Surrogate-model predictions

Crystal  Space group  System  Functional  Remark  Result
anatase TiO2  -  Li interstitial next to N at a site normally held by O  estimated HSE06  shallow levels aren't counted  transition level for +6/0 relative to the VBM 2.06 eV
rutile SnO2  -  Ge_Sn-Zn_Sn pair  ML-predicted HSE06  shallow levels aren't counted  ε(0/-1) above the valence band maximum 0.98 eV
monoclinic HfO2  P21/c  Be on Hf's site next to interstitial Co  ML-HSE06  -  binding energy (positive if they attract) (Be_Hf(-1) + Co_i(+2) → Be_Hf–Co_i(+1)) 3.02 eV
zinc-blende ZnS  F-43m  C_S-Li_Zn complex  surrogate HSE06  -  pair binding energy for a Fermi level at mid-gap -0.26 eV